{"compound": "cubic LiSnP", "space_group": "F-43m", "method": "ML-DFT (r2SCAN)", "remark": "without LO-TO splitting", "highest Γ-point phonon frequency [cm^-1]": 317}
{"compound": "Ge0.77As0.23 glass", "method": "ML-r2SCAN+D3", "remark": "a learned potential made the glass", "estimated electronic band gap ignoring tail states [eV]": 1.3}
{"compound": "amorphous Ge11Sb7Te71Se11", "method": "ML-hybrid DFT (HSE06)", "remark": "a learned potential made the glass", "estimated electronic band gap ignoring tail states [eV]": 1.3}
{"compound": "AmOAt", "space_group": "P4/nmm", "method": "ML-r2SCAN+rVV10", "formation energy from the elements [eV atom⁻¹]": -2.5}
{"compound": "rhombohedral Hf2Te5", "space_group": "R-3m", "method": "ML-DFT (r2SCAN)", "plasma frequency ωp [eV]": 3.1}
{"compound": "monoclinic Ti9O2N4", "space_group": "C2/m", "system": "(2 0 -1) facet", "method": "ML-DFT (r2SCAN)", "specific surface energy [J m-2]": 2.1}
{"compound": "Ho2Mg2TaSeO6", "space_group": "P-3m1", "method": "ML-DFT (r2SCAN)", "optical dielectric constant calculated with r2SCAN": 5.1}
{"compound": "YScGaN3", "space_group": "Fd-3m", "method": "ML-DFT (r2SCAN)", "average linear thermal expansion coefficient at 300 K [10⁻⁶/K]": 10}
{"compound": "monoclinic Li3SrP2", "space_group": "C2/m", "system": "(0 0 1) facet", "method": "ML-RPBE", "DFT-RPBE CH3 adsorption energy [eV]": 1.0}
{"compound": "SrMg3Hf4O12", "space_group": "Pm", "method": "ML-HSE06, on the structure from r2SCAN", "optical dielectric constant ε∞ calculated with HSE06": 3.8}
{"compound": "tetragonal silver gallium ditelluride (AgGaTe2)", "space_group": "I-42d", "system": "Ga_Ag, in the growth limit that most favours this defect", "method": "ML-r2SCAN+rVV10 with HSE06 band edges", "remark": "further charges may be stable", "E_form (EF at midgap) [eV]": 1.2}
{"compound": "triclinic InMn(BO3)2", "space_group": "P-1", "method": "ML-r2SCAN+U", "remark": "without LO-TO splitting", "highest Γ-point phonon frequency [cm^-1]": 1275}